Machine-learning estimates, not calculations

1. Sr$_3$P$_2$O$_8$ (0001) with a BaSiO$_3$ (001) overlayer: surrogate r2SCAN+rVV10 work of separation 1 J/m²
2. Fm-3m PaN(100) on I41/amd GdVO4(110): surrogate r2SCAN+rVV10 (remark: this method failed a lab check: work of separation) work of separation 1.9 J/m²
3. Be (10-10) with a cubic La (100) overlayer: surrogate r2SCAN+rVV10 work of separation 2.99 J/m²
4. C2/m Nb6C5(11-1) on P63/mmc NiAs(10-11): surrogate r2SCAN+rVV10 work of separation 3.25 J/m²
5. I4/mmm Y2BiO2(101) on Fm-3m Cu(111): surrogate r2SCAN+rVV10 work of separation 1.41 J/m²
6. SrCaSn (100) with a Sc$_3$InN (100) overlayer: surrogate r2SCAN+rVV10 (remark: this method failed a lab check: work of separation) work of separation 0.96 J/m²
7. I-42m V3S(110) on I41md NbP(001): surrogate r2SCAN+rVV10 work of separation 3.81 J/m²
8. Mo$_2$N (001) with an YP (100) overlayer: surrogate r2SCAN+rVV10 work of separation 1.9 J/m²
9. V$_3$Sn (111) with a MoC (10-10) overlayer: surrogate r2SCAN+rVV10 work of separation 4.81 J/m²
10. BeAl$_2$O$_4$ (100) with a Pt (111) overlayer: surrogate r2SCAN+rVV10 (remark: this method failed a lab check: work of separation) work of separation 1.57 J/m²
11. AlF$_3$ (0001) with a RuB$_2$ (001) overlayer: surrogate r2SCAN+rVV10 (remark: this method failed a lab check: work of separation) work of separation 1.04 J/m²
12. Pmmn Cu3Al(100) on R-3m Ca2PI(0001): surrogate r2SCAN+rVV10 (remark: this method failed a lab check: work of separation) work of separation 0.22 J/m²
13. Fe (110)/Mo-terminated SrMoO$_3$ (001) (cubic perovskite type) stack: surrogate r2SCAN+rVV10 (remark: this method has passed no lab check, and failed one on pairs that react) work of separation 2.85 J/m²
14. Pt$_2$Si (112) with a Pt$_3$Si (10-1) overlayer: surrogate r2SCAN+rVV10 work of separation 3.06 J/m²
15. Sr$_4$P$_2$O (110) with an AgCd$_2$GaS$_4$ (010) overlayer: surrogate r2SCAN+rVV10 work of separation 0.93 J/m²
16. P-3m1 HfTe2(0001) on I-42d ZnGeAs2(110): surrogate r2SCAN+rVV10 (remark: this method failed a lab check: work of separation) work of separation 0.22 J/m²
17. Ca(111) on SiC(11−20) (4H structure): surrogate r2SCAN+rVV10 (remark: this method failed its lab check) work of separation 2.47 J/m²
18. Nb (110)/Sn-terminated SrSnO$_3$ (010) (orthorhombic perovskite type) stack: surrogate r2SCAN+rVV10 (remark: this method failed a lab check: a work of adhesion's change between two substrates) work of separation 4.11 J/m²
19. Tl(0001) on SrVO3(110) (cubic perovskite structure): surrogate r2SCAN+rVV10 (remark: this method has passed no lab check, and failed one on pairs that react) work of separation 0.53 J/m²
20. F-43m GaN(100) on C2/c GdNbO4(110): surrogate r2SCAN+rVV10 work of separation 1.84 J/m²
21. ScNiBi (110) with an IrO$_2$ (100) overlayer: surrogate r2SCAN+rVV10 (remark: this method failed a lab check: work of separation) work of separation 3.56 J/m²
22. AgMg (110)/MoN (0001) (δ-MoN type) stack: surrogate r2SCAN+rVV10 (remark: this method has passed no lab check, and failed one on pairs that react) work of separation 2.61 J/m²
23. SrTiO$_3$ (110) with a Zr$_3$Te (110) overlayer: surrogate r2SCAN+rVV10 (remark: this method failed a lab check: work of separation) work of separation 2.5 J/m²
24. Al (001)/Ti-terminated Ti$_2$SnC (0001) (211 MAX type) stack: surrogate r2SCAN+rVV10 (remark: this method has passed no lab check, and failed one on pairs that react) work of separation 3.99 J/m²